Predictions of a model fitted to DFT (not simulated directly):

ML-DFT (r2SCAN) run on CsAlSeO (No. 14), (110)-oriented surface finished: surface energy = 0.2 J m-2